# ML estimates for materials that may not exist

* Ca6 Fe1 Sb2 (No. 189): ML-r2SCAN+rVV10 transport spin polarization P<sub>t</sub> -10 %
* Co2 In1 Ni9 (No. 123): ML-r2SCAN transport spin polarization P<sub>t</sub> 62 %
* Ga3 Ir1 La4 (No. 123): ML-r2SCAN transport spin polarization P<sub>t</sub> -1 %
* Ba1 C2 Co4 Eu1 N2 (No. 139): ML-r2SCAN transport spin polarization P<sub>t</sub> 0 %
* Cr7 Cu14 Ge1 Rh14 W2 (No. 15): ML-r2SCAN transport spin polarization P<sub>t</sub> -4 %
* La4Co6Ag8OsRh (R3m): ML-r2SCAN transport spin polarization P<sub>t</sub> 32 %
* Ga1 La2 Ni8 Rh1 (No. 65): ML-r2SCAN transport spin polarization P<sub>t</sub> 10 %
* Ag1 Fe1 Mn1 Pt1 (No. 15): ML-r2SCAN transport spin polarization P<sub>t</sub> 55 %
* Al4 La1 Mo2 Pd12 (No. 25): ML-r2SCAN transport spin polarization P<sub>t</sub> 1 %
* Eu1 Pt1 (No. 143): ML-r2SCAN transport spin polarization P<sub>t</sub> -13 %
* Ir4 Zr1 (No. 166): ML-r2SCAN transport spin polarization P<sub>t</sub> 3 %
* V2AsN2 (P-3m1): ML-r2SCAN transport spin polarization P<sub>t</sub> 6 %
* AcMg24Co12Ge4Pd2 (P-1): ML-r2SCAN transport spin polarization P<sub>t</sub> 54 %
* Ge1 Mn17 Sc7 Si14 (No. 123): ML-r2SCAN transport spin polarization P<sub>t</sub> 5 %
* Cu1 O2 Se2 Sr2 Zn1 (No. 156): ML-r2SCAN transport spin polarization P<sub>t</sub> -56 %
* Co1 S2 Sb1 Te3 (No. 6): ML-r2SCAN+rVV10 transport spin polarization P<sub>t</sub> 17 %